Compound & Symmetry & System & Method & Remark & Result \\
\hline
Sn₄Pt(011̄2) slab & P3₁21 & - & ML-r2SCAN & - & work function 4.32 eV \\
La₂BiO₂(103)/ZrH₂(101), coincidence cell 2 & - & - & ML-r2SCAN+rVV10 & this method failed a lab check & work of separation 1.28 J/m² \\
ordered K₀.₅Na₀.₅BiSe₂ & P2/m & tellurium incorporated on the bismuth sublattice & ML-HSE06 & further charges may be stable & transition level above valence band (+1/0) 1.22 eV \\
Ca6Ge2BiAt3 & R-3 & - & ML-r2SCAN+rVV10 & - & estimated band gap 0.99 eV \\
SrCdGaNbO6 & Pc & - & ML-r2SCAN+U and HSE06 & - & electronic permittivity 4.50 \\
Sr(001)/zinc blende-structured BN(110) & - & - & ML-r2SCAN+rVV10 & this method failed a lab check & work of separation 0.88 J/m² \\
In₀.₆₂₅Al₀.₃₇₅As/In₀.₆₂₅Ga₀.₃₇₅Sb interface, strained to AlAs₀.₁₂₅Sb₀.₈₇₅ (001) & - & - & ML-HSE06 + SOC & this method failed a lab check & electron barrier from the first layer into the second 0.30 eV \\
NbBiRbCs₄O₃ & Pca2₁ & - & ML-r2SCAN+rVV10 & - & shear modulus 5.0 GPa \\
Sc3PSe2 & C2/c & - & ML-r2SCAN & - & plasma frequency 4.12 eV \\
Hf₂ScSrN₄(0001) slab & R3̄m & - & ML-r2SCAN & - & work function 3.23 eV \\
Pt₂VTiSc₂Mg₂Ca & P6̄2m & - & ML-r2SCAN & - & bulk modulus 78 GPa \\
C₁₃H₁₅IO₃ & P4mm & - & ML-r2SCAN+rVV10 & - & mean electron effective mass 6.0 m_e \\
BaZr12C9N4 & P6mm & - & ML-r2SCAN & - & bulk modulus 203 GPa \\
Sr3Sc2O5F2 & I4/mmm & - & ML-r2SCAN & - & static dielectric constant 30.3 \\
SiGa₆Te₄ & P1̄ & - & ML-HSE06 & - & estimated band gap 0.59 eV \\
Si4C2ON2 & Pnma & (100) surface & ML-r2SCAN & - & ionization energy 6.61 eV \\
I4/mmm In(001) on I-42d MgSiAs2(110), fit 3 & - & - & ML-r2SCAN+rVV10 & this method failed a lab check & work of separation 0.75 J/m² \\
TaScO₄ & P2₁/c & carbon incorporated on the oxygen sublattice & ML-r2SCAN with HSE06 band edges & further charges may be stable & transition level above valence band (+1/0) 2.78 eV \\
ordered Hf₀.₅Ti₁.₅O & I4mm & Hf_Ti + Ti_Hf antisite pair, charge: 0 & ML-r2SCAN & - & energy to exchange two nearby atoms 0.07 eV \\
PdGa5 on In2AsP(110) & - & - & ML-r2SCAN with HSE06 band edges & this method failed a lab check & electron barrier 0.05 eV \\
Cd(0001)/monolayer GeS contact & - & - & ML-r2SCAN+rVV10 with HSE06 band edges & this method failed a lab check & electron barrier 0.75 eV \\
amorphous Al50In28Zn16Sn6 oxide & - & - & ML-r2SCAN & a learned potential made the glass & static dielectric constant 11.6 \\
Hg₀.₃₁₂₅Cd₀.₆₈₇₅Te/Zn₀.₁₂₅Mg₀.₈₇₅S₀.₀₆₂₅Te₀.₉₃₇₅ interface, strained to CdTe (110) & - & - & ML-HSE06 + SOC & this method failed a lab check & hole barrier from the first layer into the second 0.71 eV \\
LiTi6Ge6 & Pm & - & ML-r2SCAN & - & plasma frequency 2.17 eV \\
Fe₃Zr₂Si(0001) slab & P6₃/mmc & - & ML-r2SCAN & - & work function 3.32 eV \\
Rh2HfAl & I4/mmm & - & ML-r2SCAN & - & plasma frequency 4.88 eV \\
Bi & R3̄m & dilute Cr impurity & ML-r2SCAN+rVV10 & - & heat of solution from its element 1.63 eV \\
In₀.₄₃₇₅Ga₀.₅₆₂₅As/Al₀.₃₇₅Ga₀.₆₂₅As₀.₆₂₅Sb₀.₃₇₅ interface, strained to GaSb (001) & - & - & ML-HSE06 + SOC & this method failed a lab check & hole barrier from the first layer into the second -0.10 eV \\
(Ta₂O₅)₀.₃₅₁(SiO₂)₀.₅₈₁(HfO₂)₀.₀₆₈ glass & - & - & ML-r2SCAN & a learned potential made the glass & formation energy -2.95 eV/atom \\
(P₂O₅)₀.₃₃₃(SiO₂)₀.₆₆₇ glass & - & - & ML-r2SCAN+rVV10 & a learned potential made the glass & Young's modulus 57 GPa \\
Ta₂BaZn₂O₈ & C2/c & Znᵢ diffusion, ion charge: 2, path: the easiest & ML-r2SCAN+U on a learned potential's paths & - & migration barrier 0.61 eV \\
BH13Rh2C14N2 & P-1 & - & ML-HSE06 & - & estimated band gap 2.91 eV \\